{"compound": "Sc4ZrAl2", "space_group": "No. 166", "method": "ML-DFT-r2SCAN", "predicted energy band gap [eV]": 0.0}
{"compound": "amorphous SiO2/HfO2 stack with an oxide layer whose cations are 75% cerium and 25% thallium", "method": "ML-DFT-r2SCAN", "remark": "a learned potential made the glass; this method failed a lab check; the HfO2 is largely crystalline", "ΔVt [V]": -0.57}
{"compound": "Zr2CdB2Rh3", "space_group": "No. 166", "system": "(21-31) facet", "method": "an ML model of the study of adsorption in HSE06 (starting from r²SCAN's structures)", "ΔE_H* (HSE06) [eV]": -0.9}
{"compound": "amorphous Co71Mg11La9Si9 oxide", "method": "ML-r²SCAN with HSE06's shift", "remark": "a learned potential made the glass; this method failed a lab check", "predicted Tauc-plot optical bandgap [eV]": 3.9}
{"compound": "BaSrBiO4", "space_group": "I4mm", "system": "neutral O vacancy, O-rich", "method": "ML-DFT-r2SCAN", "defect formation enthalpy ΔHf [eV]": 1.8}
{"compound": "Be4Sb2Te3", "space_group": "No. 141", "method": "ML-r²SCAN+rVV10", "CBM effective mass [m_0]": 0.4}
{"compound": "Cr2WO4Cl4", "space_group": "I-4", "method": "ML-r²SCAN+U", "bulk elastic modulus [GPa]": 25}
{"compound": "Ga0.89Ta0.07Al0.04OxNy glass (N/(N+O) = 0.34)", "method": "ML-DFT-r2SCAN", "remark": "a learned potential made the glass", "energy of formation (E_form) [eV/atom]": -1.8}